Values estimated by a neural network for real and hypothetical materials (not calculations)

At the ML-DFT-r2SCAN level, InV$_2$ (P$\bar{3}$m1, no. 164) shows a resistivity at 300 K of 69 μΩ cm.
At the ML-DFT-r2SCAN level, the neutral Va$_{\mathrm{V}}$ defect in Mo$_2$VTi$_2$ (I4/mmm, no. 139) (V-rich limit) shows a formation energy of 2.5 eV.
At the ML-DFT-HSE06 level, Au$_2$TlCsSe$_2$ (Amm2, no. 38) shows a predicted band gap of 1.9 eV.
At the ML-r2SCAN+U level, a (112)-oriented surface of ScBi$_3$O$_6$ (Cmc2$_1$, no. 36) (from the bulk band edges) shows an ionization potential of 5.4 eV.
At the ML model of a dielectric-dependent hybrid + spin-orbit coupling level, β-In0.5Ga1.5O3/β-Al1.5Ga0.5O3 on β-In0.5Ga1.5O3(001) (remark: this method failed a lab check) shows an electron barrier from the first layer into the second of 1.3 eV.
At the ML-DFT-r2SCAN level, the Co$_3$Ag–a-ZrO$_2$ interface (remark: a learned potential made the glass) shows a unrelaxed work of separation of 0.8 J/m².
At the ML-DFT-r2SCAN level, a (041)-oriented surface of RhY$_8$Se$_7$ (Cmmm, no. 65) shows a work function of 2.7 eV.
At the ML-r2SCAN+rVV10 level, C$_{15}$H$_{10}$IAlO (P$\bar{1}$, no. 2) shows a predicted band gap of 2.4 eV.
According to ML-r2SCAN+rVV10, the Cu$_3$Au(111)–Sr-ended SrMoO$_3$(001) interface (remark: this method failed a lab check) has a work of separation of 1.3 J/m².
At the ML-r2SCAN+rVV10 level, PbBe$_7$S$_8$ (P6$_3$/mmc, no. 194) shows a predicted band gap of 2.0 eV.
At the ML-DFT-r2SCAN level, ZrNa$_8$Ge$_6$O$_{18}$ (R$\bar{3}$m, no. 166) shows a bulk modulus of 124 GPa.
According to ML-DFT-r2SCAN, a (010)-oriented surface of GaZn$_2$CuS$_4$ (Cm, no. 8) has an ionization potential of 5.3 eV.
At the ML model of the study of a defect (r2SCAN+rVV10, against HSE06's band edges) level, interstitial Fe in ReTe2 (P-1) (remark: further charges may be stable) shows a defect's formation energy in mid-gap, under the growth that favours it of 2.2 eV.
At the ML-r2SCAN+rVV10 level, amorphous Al62Ga22Sn16 oxide (remark: a learned potential made the glass) shows a formation energy of -2.7 eV/atom.
At the ML model of the study of adsorption in HSE06 (starting from r2SCAN+rVV10's structures) level, a (11$\bar{2}$0)-oriented surface of ordered Sn$_{0.125}$Ge$_{0.875}$Te (R3m, no. 160) shows an adsorption energy of O by HSE06 of 1.4 eV.
According to ML-r2SCAN+rVV10, amorphous Ag$_{54}$Te$_{29}$Ge$_{12}$Sb$_5$ (remark: a learned potential made the glass) has a density of 7.7 g/cm³.
At the ML-DFT-r2SCAN level, a (010)-oriented surface of NbGdO$_4$ (P2/c, no. 13) (from the bulk band edges) shows an ionization potential of 7.7 eV.
At the ML-r2SCAN+rVV10 level, the (010) surface of Li2BaAu3 (Cmcm) shows a work function of 3.0 eV.
According to ML-DFT-HSE06, CaLaSrPN$_4$ (I$\bar{4}$, no. 82) has a predicted band gap of 3.4 eV.
At the ML-DFT-r2SCAN level, a (20$\bar{2}$1)-oriented surface of WNb$_6$O$_3$ (P6$_3$/mmc, no. 194) shows a work function of 3.9 eV.
At the ML-DFT-PBEsol level, a (0001)-oriented surface of ThGe$_3$ (P6$_3$/mmc, no. 194) shows a work function of 3.9 eV.
At the ML-DFT-r2SCAN level, Pt and Hf on each other's sites in HfPtF6 (R-3) (charge: 0) shows an energy to exchange two nearby atoms of 2.1 eV.
At the ML-r2SCAN+rVV10 level, amorphous In$_2$O$_3$-SiO$_2$-GeO$_2$ (molar ratio 37.9:37.2:24.8) (remark: a learned potential made the glass) shows a Young's modulus of 87 GPa.
According to ML-DFT-HSE06, the Ga$_{\mathrm{Zn}}$ defect in ZnO (P6$_3$mc, no. 186) (remark: further charges may be stable) has a transition level above valence band (+1/0) of 2.5 eV.
According to ML-r2SCAN+rVV10, La$_3$AsWO$_{10}$ (P$\bar{1}$, no. 2) has a shear modulus of 47 GPa.
At the ML-DFT-r2SCAN level, tin dissolved at low concentration in Pd shows a heat of solution from its element of -2.0 eV.
According to ML-DFT-HSE06, Rb2NpNbF16 (P-1) has a predicted band gap of 3.2 eV.
According to ML-DFT-r2SCAN, WFe$_2$Cr$_4$NbHf (P4/mmm, no. 123) has a plasma energy in r2SCAN of 3.4 eV.
According to ML-DFT-r2SCAN, amorphous Ni$_{49}$B$_{44}$Fe$_7$ (remark: a learned potential made the glass) has a formation energy of -0.1 eV/atom.
According to ML-r2SCAN+rVV10 with HSE06 band edges, ML PtTe$_2$/ZrSiSe (remark: this method failed a lab check) has an electron barrier of 0.9 eV.
At the ML-DFT-r2SCAN level, a (211)-oriented surface of Fe$_3$As (Fm$\bar{3}$m, no. 225) shows a work function of 4.3 eV.
According to ML-r2SCAN+rVV10, amorphous S$_{31}$Ge$_{30}$In$_{30}$Se$_9$ (remark: a learned potential made the glass) has a density of 4.9 g/cm³.